Surrogate-model predictions

Compound; Symmetry; Case; Theory; Remark; Result
4H-silicon carbide; -; Ag–Be defect pair (AgSi–BeC); estimated HSE06; -; binding energy E_b (> 0 is attractive) for Ag_Si^2- + Be_C^2- -> (Ag_Si-Be_C)^4- -1.24 eV
c-indium oxide; -; As–Mo defect pair (AsIn–MoIn); surrogate HSE06; -; binding energy E_b (> 0 is attractive) for Fermi energy at the conduction band edge 0.43 eV
orthorhombic nickel monosilicide; -; Ba–vacancy pair moving on the Ni sublattice; ML-estimated r2SCAN; -; migration barrier 2.66 eV
HZO; Pc; Be–S defect pair (BeHf–SO), alloy with ordered site occupancy; ML-predicted HSE06; -; binding energy E_b (> 0 is attractive) for Fermi energy at mid-gap 1.36 eV
β-gallium oxide; -; Nb–Sn defect pair (NbGa–SnGa); estimated HSE06; shallow levels aren't counted; ε(3+/2+) − E_v 2.46 eV
zinc telluride; -; S–vacancy pair moving on the Te sublattice, q = 0; ML-estimated r2SCAN; -; migration barrier 1.93 eV
aluminum nitride; -; Ga–Ga defect pair (GaAl–GaN); estimated HSE06; shallow levels aren't counted; ε(3+/2+) − E_v 0.94 eV
gallium antimonide; -; Li–Ta defect pair (LiGa–TaGa); estimated HSE06; shallow levels aren't counted; ε(-/2-) − E_v 0.14 eV
gallium phosphide; -; La hopping between interstitial positions, q = +3; estimated HSE06; -; migration barrier 1.58 eV
A-lanthanum oxide; -; C–Ga defect pair (CLa–GaLa); ML-predicted HSE06; shallow levels aren't counted; ε(4+/3+) − E_v 0.35 eV
monoclinic zirconia; -; Ti–N defect pair (Ti_Zr–N_i); ML-HSE06; shallow levels aren't counted; ε(+/-) − E_v 2.6 eV
TiO2; P42/mnm; Ta migration by the vacancy mechanism, rutile, on Ti's site, paired with a vacancy of Ti, charge -3; estimated r2SCAN; -; migration barrier 2.39 eV
alpha-quartz SiO2; P3221; interstitial Cr next to interstitial Na; ML-estimated HSE06; shallow levels aren't counted; ε(+/0) − E_v 5.82 eV
monoclinic hafnium oxide; P2_1/c; Mn–Ni defect pair (Mn_i–Ni_i); ML-HSE06; shallow levels aren't counted; E_c − ε(-/2-) 0.19 eV
tetragonal rutile tin dioxide; -; Si–N defect pair (Si_Sn–N_i); surrogate HSE06; -; binding energy E_b (> 0 is attractive) for neutral defects 0.82 eV
orthorhombic yttrium fluoride; -; N hopping between interstitial positions, q = +3; ML-estimated HSE06; -; migration barrier 1.07 eV
germanium; -; P–Zn defect pair (PGe–ZnGe); ML-HSE06; -; binding energy E_b (> 0 is attractive) for neutral defects 1.65 eV
magnesium oxide; -; Na–F defect pair (Na_Mg–F_i); ML-predicted HSE06; shallow levels aren't counted; E_c − ε(0/-) 5.31 eV
Si2N2O; Cmc21; Sn migration by the interstitial mechanism, orthorhombic, charge +2; ML-estimated r2SCAN; -; migration barrier 0.92 eV
C; Fd-3m; Al on C's site next to Ga on C's site; ML-HSE06; shallow levels aren't counted; ε(+/0) − E_v 0.74 eV
garnet YAG; -; Bi hopping between interstitial positions, q = -1; estimated r2SCAN; -; migration barrier 0.94 eV
silicon; -; Mn–Mn defect pair (Mn_i–Mn_i); ML-estimated HSE06; -; binding energy E_b (> 0 is attractive) for Mn_i^0 + Mn_i^0 -> (Mn_i-Mn_i)^0 1.13 eV
rutile GeO2; P42/mnm; vacancy of Ge next to interstitial Cr; estimated HSE06; -; binding energy E_b (> 0 is attractive) for V_Ge^4- + Cr_i^2+ -> (V_Ge-Cr_i)^2- 5.46 eV
WC-type tantalum nitride; -; Lu–vacancy pair moving on the Ta sublattice; ML-predicted r2SCAN; -; migration barrier 4.23 eV